| crystal | space group | system | theory | formation enthalpy [eV] |
|---|---|---|---|---|
| Ca4AgTe2 | Pnma | neutral Te vacancy, Te-rich | ML-DFT-r2SCAN | 4.18 |